Learned estimates of DFT results for known or invented materials (not simulated directly).

[ML-r²SCAN+rVV10] non-crystalline Al0.59Zr0.41O0.94N0.51 (remark: a learned potential made the glass): mean bond length = 1.993 angstrom
[ML-r²SCAN] Ca3Al14Si6As6O45 (P-1): energy of cohesion = 5.95 eV per atom
[ML-r²SCAN] La29Y8Mg14CuAg (Cm, no. 8): unscreened plasma energy (minimum over polarisation directions) = 1.39 eV
[ML-r²SCAN] LuHf2B2N2 (R-3m): minimum plasma frequency = 4.49 eV
[ML-r²SCAN+rVV10 shifted to the HSE06 gap] AgZn2GaS4 (I-4): predicted optical absorption onset relative to E_g = 0.084 eV
[ML-r²SCAN] TaAlCoRh (Pmmm): lowest plasmon frequency = 19.1 eV
[ML-r²SCAN] FeOsGe (P-62m, no. 189) (remark: probably metallic, and in good metals electrons carry most of the heat): glass limit of κ_lat = 0.96 W/m-K
[ML-r²SCAN] La5CuSi5Sn (C2/m): product of bulk resistivity and mean free path (ρ_0λ) along the optimal axis = 32.4 ×10⁻¹⁶ Ω m²